Predictions of a model fitted to DFT for real and hypothetical materials (not calculations)

Calculations on triclinic RbNbH<sub>2</sub>Cl<sub>8</sub> (P-1, triclinic) with ML-r²SCAN+rVV10 yield a hole mass of 5.3 m_e.

Calculations on monoclinic KCu<sub>3</sub>ZrSe<sub>4</sub> (P2<sub>1</sub>/m, monoclinic) with ML-r²SCAN+rVV10 yield a hole mass of 1.07 m_e.

With ML-r2SCAN, we obtain for monoclinic Ca<sub>3</sub>Ce<sub>2</sub>ThN<sub>6</sub> (C2/m, monoclinic) a hole mass of 1.61 m_e.

Calculations on monoclinic LaAlSe<sub>3</sub> (Cc, monoclinic) with ML-r²SCAN+rVV10 yield a hole mass of 1.06 m_e.

With ML-r2SCAN, we obtain for NaSr3RuO6 (R-3c) a hole mass of 7.2 m_e.

Calculations on trigonal RbAgGa<sub>2</sub>Cl<sub>8</sub> (P-3, trigonal) with ML-r²SCAN+rVV10 yield a hole mass of 7.4 m_e.

With ML-r²SCAN+rVV10, we obtain for rhombohedral Mg<sub>3</sub>TeO<sub>6</sub> (R3, rhombohedral) a hole mass of 4.9 m_e.

Calculations on monoclinic Ca<sub>3</sub>B<sub>2</sub>S<sub>6</sub> (C2/c, monoclinic) with ML-r²SCAN+rVV10 yield a hole mass of 1.03 m_e.

Calculations on YZrWN6 (Cc) with ML-r2SCAN yield a hole mass of 3.6 m_e.

Calculations on AsH4C7N12 (P1) with ML-r2SCAN yield a hole mass of 6.7 m_e.

With ML-r²SCAN+rVV10, we obtain for triclinic KNpI<sub>2</sub>Br<sub>6</sub> (P-1, triclinic) a hole mass of 4.7 m_e.

Calculations on triclinic PuCd<sub>3</sub>I<sub>8</sub>Cl<sub>6</sub> (P-1, triclinic) with ML-r²SCAN+rVV10 yield a hole mass of 2.68 m_e.